Estimates, from a fitted model

# ML-estimated heat conductivity [W/m·K]; ML-estimated shear modulus [GPa]; ML-estimated highest optical phonon frequency [wavenumbers]
Cu3NbS3.7Se0.3: 3.19 25.8 430
Tl4PbCl6: 0.317 8.4 160
LiTe2Bi: 0.70 16.8 200
SmEuZnAgSn2: 5.8 34.0 190
Ge0.8Ga0.2: 20.6 37.0 280
MgSnP2: 7.8 28.4 370
P4/nmm SmTeW: 3.88 33.8 210
Mg6Ni15.6Ru0.4As7: 7.6 51 330
F-43m AuMgBi: 12.7 21.9 170
K12Ce6Zn2Si4S25: 1.01 16.7 530
Mo5Sn2In: 11.4 83 290
HfN0.0387C0.9283: 34.6 197 540
MnAs0.3872Sb0.5808: 7.4 32.6 240
BaBiPbSe3F: 0.59 20.8 230
Cs0.01Tl0.99AsS2 (P2_1/c, #14): 0.92 9.9 370
Hf0.2Zr0.8Br2.87: 0.91 9.8 270